Estimated by a model fitted to DFT

Crystal  Method  Remark  Work of interfacial separation [J m-2]
hexagonal NbAu₂(101̄0) on top of tetragonal Mo₂B(001)  surrogate r2SCAN+rVV10  -  5.2
Pm-3m BaNbO3(100) on Pnnm In4Se3(010)  surrogate r2SCAN+rVV10  this method failed a lab check: work of separation  0.6
B2 ErMg(100) on top of rhombohedral RbSmO₂(101̄4)  surrogate r2SCAN+rVV10  this method failed a lab check: work of separation  1.7
I4/m Zr5Te4(110) on Amm2 KNbO3(010)  surrogate r2SCAN+rVV10  this method failed a lab check: work of separation  1
cubic LaMg(100) on top of cubic TiCoSb(110)  surrogate r2SCAN+rVV10  this method failed a lab check: work of separation  2.5
P6/mmm CoSn(0001) on Pm-3m NdZn(111)  surrogate r2SCAN+rVV10  -  3.3
orthorhombic V₂B₃(010) on top of bcc K(110)  surrogate r2SCAN+rVV10  -  0.7
orthorhombic LaYO₃(100) on top of cubic CsPbF₃(110)  surrogate r2SCAN+rVV10  -  0.9
I4/mmm WSi2(101) on P42/mnm MoO2(100)  surrogate r2SCAN+rVV10  -  1.6
tetragonal HfSiS(001) on top of monoclinic ZnV₂O₆(101̄)  surrogate r2SCAN+rVV10  this method failed a lab check: work of separation  0.4
loellingite FeAs₂(001) on top of cubic Ge(110)  surrogate r2SCAN+rVV10  -  1.9
P-62m TaN(10-11) on I-42d CdGeAs2(100)  surrogate r2SCAN+rVV10  this method failed a lab check: work of separation  1.6